Surrogate-model predictions

Calculations on P63/mmc Ti3Al(10-10) on Fm-3m Ir(111) with ML-predicted r²SCAN+rVV10 yield an ideal work of separation of 5.72 J/m^2.
Calculations on a film of Pt(100) on Ti2O(10-10) with ML-predicted r²SCAN+rVV10 yield an ideal work of separation of 6.53 J/m^2.
Calculations on Fe(110) on O-ended PtCoO2(01−11) (delafossite structure) with ML-predicted r²SCAN+rVV10 (remark: this method has passed no lab check, and failed one on pairs that react) yield an ideal work of separation of 3.21 J/m^2.
Calculations on a film of TaIr3(100) on PdCoO2(01-15) with ML-predicted r²SCAN+rVV10 yield an ideal work of separation of 4.17 J/m^2.
Calculations on Pm-3m Cu3Au(100) on F-43m GaSb(100) with ML-predicted r²SCAN+rVV10 (remark: this method failed a lab check: work of separation) yield an ideal work of separation of 2.02 J/m^2.
Calculations on B-terminated W2B(001) covered by Cu(111) with ML-predicted r²SCAN+rVV10 (remark: this method has passed no lab check, and failed one on pairs that react) yield an ideal work of separation of 3.47 J/m^2.
Calculations on Fm-3m Co2MnSi(110) on Fm-3m Xe(100) with ML-predicted r²SCAN+rVV10 (remark: this method failed a lab check: work of separation) yield an ideal work of separation of 0.3 J/m^2.
With ML-predicted r²SCAN+rVV10, we obtain for a film of Ti2Se(100) on NbAs(001) an ideal work of separation of 3.97 J/m^2.
Calculations on a film of RhSi(111) on SiTe2(10-10) with ML-predicted r²SCAN+rVV10 yield an ideal work of separation of 2.36 J/m^2.
With ML-predicted r²SCAN+rVV10, we obtain for a film of Rh(111) on tetragonal BaTiO3(110) (remark: this method failed a lab check: work of separation) an ideal work of separation of 1.36 J/m^2.
With ML-predicted r²SCAN+rVV10, we obtain for a film of SrSi6N8(010) on Te2O5(100) an ideal work of separation of 3.92 J/m^2.
With ML-predicted r²SCAN+rVV10, we obtain for a film of Nb3Pt(111) on hexagonal MoTe2(0001) (remark: this method failed a lab check: work of separation) an ideal work of separation of 1.55 J/m^2.
Calculations on a film of Mg(0001) on HfW2(100) with ML-predicted r²SCAN+rVV10 yield an ideal work of separation of 3.01 J/m^2.
With ML-predicted r²SCAN+rVV10, we obtain for a film of ThS2(100) on Mg2NF(001) an ideal work of separation of 0.55 J/m^2.
Calculations on a film of tetragonal GeO2(100) on NaI(100) with ML-predicted r²SCAN+rVV10 yield an ideal work of separation of 0.36 J/m^2.
With ML-predicted r²SCAN+rVV10, we obtain for a film of Ni(111) on Ca(111) an ideal work of separation of 2.72 J/m^2.
With ML-predicted r²SCAN+rVV10, we obtain for LaGaO3(100) covered by Ir(111) (remark: this method failed a lab check: a work of adhesion's change between two substrates) an ideal work of separation of 1.49 J/m^2.
With ML-predicted r²SCAN+rVV10, we obtain for a film of Fe(100) on Pb2OClF(010) (remark: this method failed a lab check: work of separation) an ideal work of separation of 0.73 J/m^2.
With ML-predicted r²SCAN+rVV10, we obtain for a film of MgAu(111) on CaS(100) (remark: this method failed a lab check: work of separation) an ideal work of separation of 0.89 J/m^2.
With ML-predicted r²SCAN+rVV10, we obtain for MoN-terminated MoN(11−20) covered by Ta(110) (remark: this method has passed no lab check, and failed one on pairs that react) an ideal work of separation of 4.88 J/m^2.
With ML-predicted r²SCAN+rVV10, we obtain for F-43m GaN(111)A on P63/mmc K3Bi(10-10) an ideal work of separation of 1.29 J/m^2.
Calculations on a film of CuScS2(11-20) on LaCuOS(001) with ML-predicted r²SCAN+rVV10 yield an ideal work of separation of 1.2 J/m^2.
With ML-predicted r²SCAN+rVV10, we obtain for a film of HoTl(111) on HfGe2(010) an ideal work of separation of 2.32 J/m^2.
With ML-predicted r²SCAN+rVV10, we obtain for WB(112) covered by Ce(001) (remark: this method has passed no lab check, and failed one on pairs that react) an ideal work of separation of 3.6 J/m^2.